Estimates from a network trained on simulations for real and hypothetical materials

P63/mmc CaIn2P2(10-12) on Pnma CaSc2O4(100) by ML-r²SCAN+rVV10 → shortest distance across 2.1 Å
tin selenide (100) (Pnma) on top of aluminum niobate (201̄) (C2/m), coincidence cell 4 by ML-r²SCAN+rVV10 → shortest distance across 2.6 Å
titanium monosilicide (110) (Pnma) on top of chromia(011̄2) (R3̄c) by ML-r²SCAN+rVV10 → shortest distance across 1.8 Å
Ccce AuSn4(010) on Pm-3m ZrIr3(100) by ML-r²SCAN+rVV10 → shortest distance across 2.7 Å
lanthanum copper oxysulfide (102) (P4/nmm) on top of bismuth sulfide (100) (Pnma) by ML-r²SCAN+rVV10 → shortest distance across 2.5 Å
lithium bromide (100) (Fm3̄m) on top of barium titanate (100) (P4mm) by ML-r²SCAN+rVV10 → shortest distance across 2.1 Å
lutetium niobate (010) (C2/c) on top of iridium trifluoride (011̄2) (R3̄c) by ML-r²SCAN+rVV10 → shortest distance across 2.0 Å
P-3m1 SrMg2Bi2(0001) on I-42d CuGaS2(101) by ML-r²SCAN+rVV10 → shortest distance across 2.4 Å